Estimates for ideal, clean interfaces

Crystal  Theory  Remark  Ideal work of separation [J/m2]
cubic Ir (111) with a trigonal TiSe$_{2}$ (0001) overlayer  ML-r2SCAN+rVV10  -  1.43
monoclinic Cu$_{6}$Sn$_{5}$ (001) with a L12 ScRh$_{3}$ (110) overlayer  ML-r2SCAN+rVV10  -  3.45
quartz-type AlAsO$_{4}$ (01$\bar{1}$2) with a hexagonal WC (11$\bar{2}$0) overlayer  ML-r2SCAN+rVV10  this method failed a lab check: work of separation  2.27
Sb (0001)–Mo$_{2}$C (101) interface  ML-r2SCAN+rVV10  this method has passed no lab check, and failed one on pairs that react  1.99